# Neural-network predictions for possibly hypothetical materials (not first-principles results)

indium zinc hafnium oxide glass (In0.61Zn0.21Hf0.18O1.485); ML-r2SCAN+rVV10 (remark: a learned potential made the glass); formation energy -2.15 eV/atom
Ta-Bi-W-O glass (cation ratio Ta:Bi:W = 81:13:6); ML-r2SCAN+rVV10 (remark: a learned potential made the glass); formation energy -2.83 eV/atom